Estimates for ideal, clean interfaces

We ran estimated r2SCAN+rVV10 on P63/mmc PtSn(10-11) on Pm-3m NbO(100) and found that its work of interfacial separation is 3.38 J/m².
When Au(001) on TiSi-ended Ti5Si3(10−11) (Mn5Si3 structure) is calculated with estimated r2SCAN+rVV10 (remark: this method has passed no lab check, and failed one on pairs that react), the work of separation (WoS) is 3.16 J/m².
We ran estimated r2SCAN+rVV10 on cubic NdB$_6$(111) on C40 NbGe$_2$(0001) and found that its work of interfacial separation is 2.27 J/m².
When Ce(111) on SrO(001) (rock salt structure) is calculated with estimated r2SCAN+rVV10 (remark: this method failed a lab check: a work of adhesion's change between two substrates), the work of separation (WoS) is 1.11 J/m².
When B2 TbMg(110) on hexagonal MgB$_2$(10$\bar{1}$1) is calculated with estimated r2SCAN+rVV10, the work of interfacial separation is 2.24 J/m².
When R-3m Bi2Te2S(0001) on R-3c Cr2O3(0001) is calculated with estimated r2SCAN+rVV10, the work of interfacial separation is 0.51 J/m².
We ran estimated r2SCAN+rVV10 on cubic RuAl(110) on fluorite-type NiSi$_2$(110) and found that its work of interfacial separation is 4.09 J/m².
When monoclinic Sb$_2$AsS$_2$(20$\bar{1}$) on orthorhombic La$_2$TiO$_5$(100) is calculated with estimated r2SCAN+rVV10, the work of interfacial separation is 0.81 J/m².
When cubic YN(100) on cubic PbSe(100) is calculated with estimated r2SCAN+rVV10, the work of interfacial separation is 0.65 J/m².
We ran estimated r2SCAN+rVV10 on Cmcm TaB(010) on Pmn21 Cu2MgSiS4(110) (remark: this method failed a lab check: work of separation) and found that its work of interfacial separation is 2.14 J/m².
We ran estimated r2SCAN+rVV10 on the La(001)–rock salt-structured TaC(001) interface (remark: this method has passed no lab check, and failed one on pairs that react) and found that its work of separation (WoS) is 2.28 J/m².
When tetragonal PbTiO$_3$(100) on rock-salt KH(100) is calculated with estimated r2SCAN+rVV10, the work of interfacial separation is 1.76 J/m².
We ran estimated r2SCAN+rVV10 on spinel MgIn$_2$S$_4$(100) on cubic LaN(100) and found that its work of interfacial separation is 0.76 J/m².
When hexagonal MgB$_2$(0001) on trigonal CaMg$_2$Sb$_2$(0001) is calculated with estimated r2SCAN+rVV10 (remark: this method failed a lab check: work of separation), the work of interfacial separation is 1.69 J/m².
We ran estimated r2SCAN+rVV10 on cubic YH$_2$(110) on bcc K(110) and found that its work of interfacial separation is 0.58 J/m².
We ran estimated r2SCAN+rVV10 on orthorhombic Cu$_3$Ge(001) on tetragonal SrMoO$_4$(101) (remark: this method failed a lab check: work of separation) and found that its work of interfacial separation is 0.52 J/m².
When cubic V$_3$Sn(100) on fcc Pt(110) is calculated with estimated r2SCAN+rVV10, the work of interfacial separation is 5.38 J/m².
We ran estimated r2SCAN+rVV10 on orthorhombic NiGe(001) on orthorhombic Pd$_7$Se$_4$(010) and found that its work of interfacial separation is 2.58 J/m².
When Fm-3m ScS(100) on I4/mcm Ta2Si(112) is calculated with estimated r2SCAN+rVV10, the work of interfacial separation is 1.9 J/m².
We ran estimated r2SCAN+rVV10 on tetragonal Ca$_4$As$_2$O(101) on hexagonal LaBr$_3$(10$\bar{1}$0) and found that its work of interfacial separation is 0.62 J/m².
We ran estimated r2SCAN+rVV10 on tetragonal Ba$_2$Nb$_5$O$_9$(001) on fcc Au(111) and found that its work of interfacial separation is 1.56 J/m².
We ran estimated r2SCAN+rVV10 on hexagonal Zr$_5$Ge$_3$(0001) on cubic YSe(100) and found that its work of interfacial separation is 1.71 J/m².
We ran estimated r2SCAN+rVV10 on Sc(0001) on Si3N4(10−10) (β-silicon nitride structure) (remark: this method failed its lab check) and found that its work of separation (WoS) is 3.1 J/m².
When hexagonal PdTe(0001) on hexagonal Sc$_5$Ge$_3$(0001) is calculated with estimated r2SCAN+rVV10, the work of interfacial separation is 3.69 J/m².
We ran estimated r2SCAN+rVV10 on bcc V(100) on tetragonal ZnGa$_2$S$_4$(100) (remark: this method failed a lab check: work of separation) and found that its work of interfacial separation is 2.31 J/m².
We ran estimated r2SCAN+rVV10 on the Rh(111)–rock salt-structured ZrC(001) interface (remark: this method has passed no lab check, and failed one on pairs that react) and found that its work of separation (WoS) is 3.66 J/m².
When hexagonal Pd$_2$Si(10$\bar{1}$0) on cubic V$_3$Si(110) is calculated with estimated r2SCAN+rVV10, the work of interfacial separation is 4.52 J/m².
We ran estimated r2SCAN+rVV10 on Li(110) on LaAlO3(10−10) (rhombohedral perovskite structure) (remark: this method failed a lab check: a work of adhesion's change between two substrates) and found that its work of separation (WoS) is 1.22 J/m².
We ran estimated r2SCAN+rVV10 on antiperovskite Ti$_3$AlN(100) on A15 Nb$_3$Te(100) and found that its work of interfacial separation is 3.15 J/m².
We ran estimated r2SCAN+rVV10 on α-V$_3$S(110) on cubic YB$_{12}$(110) and found that its work of interfacial separation is 3.61 J/m².
We ran estimated r2SCAN+rVV10 on tetragonal WSi$_2$(101) on trigonal HfS$_2$(0001) (remark: this method failed a lab check: work of separation) and found that its work of interfacial separation is 0.44 J/m².
We ran estimated r2SCAN+rVV10 on the Ce(111)–scheelite-structured BaWO$_4$(001) interface (remark: this method failed a lab check: a work of adhesion's change between two substrates) and found that its work of separation (WoS) is 1.17 J/m².